Calculated results with some random noise added

| Formula | Space group | Case | Theory | Remark | Result |
|---|---|---|---|---|---|
| silicon | - | In at a site normally held by Si paired with one Cr atom in an interstitial position at nearest-neighbour distance | approximate HSE06 | - | binding energy (positive if they attract) (In_Si(0) + Cr_i(+1) → In_Si–Cr_i(+1)) 1.18 eV |
| low quartz (SiO2) | - | first-neighbour pair formed by a single Mg atom replacing Si and Sn substituting for Si | approximate HSE06 | - | binding energy with the Fermi level at the conduction band's bottom -1.46 eV |
| monoclinic HfO2 | P21/c | Sc-on-Hf substitution directly beside the La-on-Hf substitution | approximate HSE06 | the host may rearrange around La_Hf–Sc_Hf(+1); a lower state of La_Hf–Sc_Hf(+1) may be missing; the host may rearrange around La_Hf(+1) | energy released by the reaction La_Hf(+1) + Sc_Hf(0) → La_Hf–Sc_Hf(+1) 2.01 eV |
| 4H-SiC | - | C_Si-F_i complex | approximate HSE06 | C_Si–F_i can rearrange into a lower defect | fixed-charge binding energy (q = -1) -0.1 eV |
| HfZrO4 | Pc | Si at a site normally held by Hf and Mg occupying one Hf site side by side, an ordered alloy | approximate HSE06 | some electrons of Mg_Hf–Si_Hf(-4) may be the host's own; Mg_Hf–Si_Hf(-4) may not be converged; some electrons of Si_Hf(-2) may be the host's own | reaction energy gain for Mg_Hf(-2) + Si_Hf(-2) → Mg_Hf–Si_Hf(-4) -0.19 eV |
| β-Ga2O3 | - | Be at a site normally held by Ga as a nearest neighbour of a single Hf atom replacing Ga | approximate HSE06 | - | binding energy (positive if they attract) (between neutral defects) 3.64 eV |
| wurtzite AlN | - | single O atom replacing N directly beside Y at a site normally held by Al | approximate HSE06 | - | pair binding energy (O_N(-1) + Y_Al(0) → O_N–Y_Al(-1)) 1.42 eV |
| quartz-type GeO2 | - | aluminum in place of one germanium atom paired with substitutional fluorine on the oxygen sublattice | approximate HSE06 | - | charge-neutral pair binding energy 5.08 eV |